ML-r²SCAN+rVV10 predicts that amorphous ZrSiOH (atomic ratio Zr:Si:O:H = 23:39:9:29, 1.870 g/cm3) (remark: a learned potential made the glass) has an elastic modulus of 79 GPa. ML-r2SCAN predicts that Bi₂PdS₄O₁₂ (P2₁/c) has an ε(0) of 15.5. ML-r²SCAN+rVV10 gives AlInMgSe₄ (P2₁2₁2) a mean κ_lat at 300 K with no phonon–isotope scattering (r2SCAN phonon BTE) of 4.5 W/m-K. ML-RPBE predicts that the (01-12) surface of Sb2AlSe4 (R-3m) has a RPBE adsorption energy of CO of -0.21 eV. an ML model of a learned potential predicts that amorphous GeSbSeS (atomic ratio Ge:Sb:Se:S = 5:18:17:60) has a density (d) of 3.47 g/cc. ML-r²SCAN+rVV10 with HSE06 band edges predicts that the Hᵢ defect in SnCdAg₂Se₂S₂ (Fmm2) (optimal growth conditions for forming the defect) (remark: further charges may be stable) has a midgap formation energy of 1.10 eV. ML-r²SCAN+U+rVV10 gives SnRh₂ZnO₆(101̄) (P2/c) a VBM depth below vacuum of 5.29 eV. ML-r2SCAN predicts that Ra₃Ba₅O(001) (P4/nmm) has a work function φ of 2.27 eV. ML-HSE06 gives La₂Y₂PIrSe₂ (P4/mmm) an estimated bandgap energy of 0.00 eV. ML-r²SCAN+rVV10 with HSE06 band edges predicts that RuAl(110) on CuAlO2(01−12) (delafossite structure) has an n-SBH of 1.85 eV. ML-r2SCAN predicts that NiCo₂MgO (P4/mmm) has a plasma frequency of 2.69 eV. an ML model of a dielectric-dependent hybrid + spin-orbit coupling gives the interface of Sr₀.₅Ca₀.₅TiO₃ with lanthanum scandate, pseudomorphic on SrZr₀.₅Hf₀.₅O₃(001) (remark: this method failed a lab check) a CBO (second layer − the first layer) of 2.45 eV. ML-r2SCAN predicts that silver(I) tungstate (Fd3̄m) (remark: without LO-TO splitting) has a highest phonon wavenumber at q = 0 (without LO–TO splitting) of 905 cm-1. ML-PBEsol gives the Vac_O× defect in FeMnYO₄ (Pnma) (oxygen chemical potential at its upper limit) a defect formation energy of 4.42 eV. ML-r²SCAN+rVV10 predicts that C₁₃H₁₁AgClN₃ (P1̄) has an effective mass of holes of 7.8 mₑ. ML-r2SCAN gives N and Er on each other's sites in Al₃Er₂N₅ (Cmc2₁) (charge: 0) an energy required to interchange two atoms on nearby lattice sites of 10.05 eV. ML-r2SCAN gives the tantalum hemicarbide/β-Ga₂O₃(100) interface an interface energy E_int of -0.19 J/m^2. ML-r2SCAN predicts that ordered Y₃In₀.₇₅Al₀.₂₅ (P4/mmm) has an intrinsic resistivity at 300 K of 77 micro-ohm cm. ML-r²SCAN+rVV10 gives Pb(111) on Mo-ended Mo3Si(110) (A15 structure) (remark: this method failed a lab check) a work of separation of 2.41 J/m^2. ML-r2SCAN gives amorphous SiO2/HfO2 with an oxide layer of 75% Ga and 25% La (remark: a learned potential made the glass; this method failed a lab check; the HfO2 is largely crystalline) a threshold voltage shift of -0.154 V. ML-r²SCAN+rVV10 predicts that a hexagonal lanthanum(0001)/cubic scandium monoselenide (100) junction (remark: this method failed a lab check) has a work of separation of 1.46 J/m^2. ML-r²SCAN with HSE06 band edges gives the Mo₃Ge/zinc oxide (0001) interface (remark: this method failed a lab check) an n-SBH of -0.24 eV. ML-r²SCAN+rVV10 predicts that monolayer SnO on Pd(111) has an unrelaxed separation energy per unit area of 2.35 J/m^2. ML-r2SCAN gives PtAgF₅ (C2/c) an effective mass of holes of 3.9 mₑ. ML-r2SCAN predicts that a SiTa/hafnium oxide gate stack (remark: a learned potential made the glass) has an unrelaxed interfacial separation energy per unit area of 1.78 J/m^2. ML-r2SCAN predicts that Fe₄Ge(100) (I4/m) has a work function φ of 4.09 eV. ML-r²SCAN, quasi-harmonic to first order predicts that NiGe₂O₅ (P2₁/c) has an average linear CTE at 300 K (r2SCAN) of 6.0 ×10⁻⁶ K⁻¹. ML-PBEsol gives K2Mg4Zn2S5 (I4/mmm) an enthalpy of formation of -1.07 eV per atom. ML-r²SCAN+U predicts that K₇Te₇O₁₆ (P2₁/c) has an estimated bandgap energy of 1.12 eV. an ML model of a learned potential predicts that amorphous Ga42Mg32Y13Al13 oxide has a density (d) of 3.90 g/cc. ML-HSE06 gives Ti₃Mg₅Cs₃F₂₅ (R3m) an estimated bandgap energy of 6.57 eV. ML-r2SCAN predicts that La₂As₂RuPtO₂(021) (Pmmn) has a work function φ of 3.66 eV.